Surrogate-model predictions

bixbyite In2O3, Li on the In sublattice directly beside one Ge atom in place of a host In atom by surrogate HSE06 -> fixed-charge binding energy for Ge_In(+1) + Li_In(-2) → Ge_In–Li_In(-1) 0.93 eV
monoclinic ZrO2 (P21/c), nearest-neighbor pair of interstitial fluorine and tellurium substituting for oxygen by surrogate HSE06 (remark: shallow levels aren't counted) -> E_C − ε(+1/-1) 2.77 eV
zinc-blende GaP, single Zr atom replacing Ga and Al occupying one Ga site side by side by ML-HSE06 -> binding energy (positive if they attract) (Al_Ga(0) + Zr_Ga(-1) → Al_Ga–Zr_Ga(-1)) 0.05 eV
α-Al2O3, C_Al substitution next to interstitial copper by surrogate HSE06 (remark: shallow levels aren't counted) -> +4/+3 ionization level above the VBM 0.51 eV
zircon-type HfSiO4, first-neighbour pair formed by Sn at a site normally held by Hf and Zr occupying one Si site by estimated HSE06 (remark: shallow levels aren't counted) -> +1/0 level relative to the VBM 0.29 eV
quartz (SiO2) (P3221), nearest-neighbor pair of a Li atom at an interstitial site and interstitial C by ML-predicted HSE06 (remark: shallow levels aren't counted) -> +2/+1 thermodynamic level (from VBM) 2.22 eV
4H-SiC, nearest-neighbour pair of interstitial Li and the Fe interstitial by estimated HSE06 -> binding energy (attraction positive) for Fe_i(0) + Li_i(-1) → Fe_i–Li_i(-1) 0.81 eV
InP (F-43m), interstitial Mo carrying total charge 0, zinc-blende by ML-r2SCAN -> migration barrier 1.16 eV
AlN (P63mc), Lu on interstitial sites in charge state +3, wurtzite by ML-HSE06 -> kinetic barrier to long-range diffusion 1.58 eV
monoclinic HfO2 (P21/c), P_Hf-Ti_Hf complex by estimated HSE06 (remark: shallow levels aren't counted) -> 0/-2 thermodynamic level (from VBM) 4.24 eV
Si-I, pair made of vanadium in an interstitial position and a substitutional Al atom by ML-predicted HSE06 (remark: shallow levels aren't counted) -> (+/2+) thermodynamic transition level above the valence band edge 0.02 eV
ZnTe (F-43m), He atom at an interstitial site, q = 0, zinc-blende by ML-predicted r2SCAN -> long-range migration barrier 0.61 eV
bixbyite Y2O3, S in interstitial configuration in the +2 charge state by estimated r2SCAN -> kinetic barrier to long-range diffusion 1.61 eV
β-Ga2O3, Ag occupying one Ga site directly beside F at a site normally held by O by estimated HSE06 -> binding energy for E_F pinned at mid-gap 1.5 eV
wurtzite ZnO, Al_Zn-Nb_Zn complex by ML-estimated HSE06 -> E_B (neutral) -0.5 eV
YF3 (Pnma), interstitial Zr diffusion, orthorhombic, charge +4 by ML-estimated r2SCAN -> migration energy 2.24 eV
WS2 (P63/mmc), 0 state of mobile interstitial Sn, bulk 2H by estimated HSE06 -> kinetic barrier to long-range diffusion 1.08 eV
zinc-blende ZnSe (F-43m), complex of iron replacing a zinc atom and a copper atom at an interstitial site by ML-predicted HSE06 (remark: shallow levels aren't counted) -> thermodynamic charge transition level (+1/-1) from the valence band 2.31 eV
TiO2, Fe on interstitial sites carrying total charge +2, rutile by surrogate r2SCAN -> migration barrier 0.95 eV
Y3Al5O12, Ba interstitial in the +2 charge state, garnet by ML-predicted r2SCAN -> energy barrier for diffusion (excluding formation) 1.33 eV
InGaZnO4 (P2/m), W at a Ga site beside Ge at an In site, an ordered alloy by estimated HSE06 -> binding energy in the neutral charge state -0.29 eV
wurtzite GaN, La_Ga-Y_Ga complex by ML-estimated HSE06 -> binding energy for all-neutral constituents -0.05 eV
cubic diamond (C), Mg in place of one C atom next to interstitial Cu by surrogate HSE06 -> binding energy (positive if they attract) (Mg_C(-2) + Cu_i(+1) → Mg_C–Cu_i(-1)) 3.99 eV
MgO (Fm-3m), Ti substituting for Mg paired with P occupying one O site at nearest-neighbour distance by ML-estimated HSE06 (remark: shallow levels aren't counted) -> +1/0 level relative to the VBM 4.02 eV